Approximate values: calculated results with some random noise added.

In the case of ruthenium in cobalt at 400 K, the grain boundary segregation free energy from approximate r²SCAN is about -0.25 eV.
The pairing energy (energy cost of separating the pair) for (Y_Al-V_Al)⁻ from Y_Al⁰ + V_Al⁻ for Y on Al's site next to a vacancy of Al in wurtzite AlN (P63mc) (remark: Y_Al–v_Al can rearrange into a lower defect; v_Al can rearrange into a lower defect), according to approximate PBE0, is about 0.73 eV.
Approximate r²SCAN E_seg (relative to bulk In0.5Ga0.5P) for Sc in place of Ga or In at the interface of In0.5Ga0.5P on GaAs(001) (0.78×10¹⁴ per cm²): 0.09 eV.
For the unrelaxed separation energy per unit area for 1L-MoS2 on a TiS2 electrode, the approximate r2SCAN+rVV10 value is 0.15 J m-2.
Evaluating the binding energy between a solute atom and a vacancy (positive if favourable) for Mg migration by the vacancy mechanism in Al (Fm-3m, fcc, on Al's site, paired with a vacancy of Al) with approximate r²SCAN gives 0.1 eV.
Result for Fm-3m PbSe(110)/P3121 Te(10-10), approximate r2SCAN+rVV10 level, interface separation energy: 0.85 J m-2.
Entry for the crystalline Mo3Ni/a-Al2O3 interface, interfacial oxygen 2 nm⁻² (remark: a learned potential made the glass): approximate r²SCAN unrelaxed interfacial separation energy per unit area = 1.55 J m-2.
The predicted unrelaxed interfacial separation energy per unit area for the crystalline V/a-ZrO2 interface, interfacial oxygen 2 nm⁻² (remark: a learned potential made the glass), using approximate r²SCAN, is 3.79 J m-2.
With the approximate r2SCAN+rVV10 functional, the unrelaxed separation energy per unit area for 1L-MoS2 on a ZrSiSe electrode works out to 0.29 J m-2.
Next is P_Si-Sc_Si in 4H-SiC, where approximate HSE06 puts the pairing energy (energy cost of separating the pair) for neutral defects at 3.34 eV.
Approximate r2SCAN with HSE06 band edges p-type Schottky barrier for a V2H/BAs(001) Schottky junction (remark: this method failed its lab check): about 0.5 eV.
For reference, the approximate HSE06 charge-state transition level (+/−) under the CBM for F_O-V_O in zircon (ZrSiO4) is about 0.77 eV.
We report the approximate r²SCAN relative energy of the most stable configuration found at 4.47 Å separation (q = 0, closest pair set to zero) for Be_Ga-Ti_Ga in monoclinic Ga2O3 as 0.35 eV.
In approximate r2SCAN+rVV10, the interface separation energy associated with R-3m Pt3Te4(0001)/Fm-3m ThN(111) is about 2.23 J m-2.
The E_seg (relative to bulk Si0.75Ge0.25) for Al_Ge or Al_Si at the Si0.75Ge0.25/Si(110) interface (1.19 x 10^14 cm^-2) (remark: the alloy is an ordered stand-in), according to approximate r²SCAN, is about 0.0 eV.
